crystal & symmetry & functional & estimated band gap [eV] \\
\hline
PdCoSb6 & C2/m & ML-r²SCAN+rVV10 & 0.00 \\